Under ambient conditions, In5Yb3O12 has an ML-estimated thermal conductivity κ of 3.22 W/(m K). Under ambient conditions, Tl2K6As3 has an ML-estimated thermal conductivity κ of 0.61 W/(m K). Under ambient conditions, CsLiSe has an ML-estimated thermal conductivity κ of 0.446 W/(m K). Under ambient conditions, TiSrB2O6 has an ML-estimated thermal conductivity κ of 5.0 W/(m K). Under ambient conditions, P7SnAu3 has an ML-estimated thermal conductivity κ of 3.76 W/(m K). Under ambient conditions, TmTaO4 has an ML-estimated thermal conductivity κ of 2.14 W/(m K). Under ambient conditions, In5Y3O12 has an ML-estimated thermal conductivity κ of 17.8 W/(m K). Under ambient conditions, NaSrSbSe3 has an ML-estimated thermal conductivity κ of 1.68 W/(m K).